Surrogate-model predictions

- bct Pa (110)/orthorhombic YGe₃ (010): ML-estimated r²SCAN+rVV10 work of separation 3.53 J/m²